Estimates for ideal, clean interfaces

monoclinic lithium orthotantalate (001)/tetragonal thorium tetrachloride (001) by estimated r2SCAN+rVV10 -> interfacial work of separation 0.7 J/m²
hexagonal NbAu2 (10-10)/cubic ScRh3 (111) by estimated r2SCAN+rVV10 -> interfacial work of separation 5.23 J/m²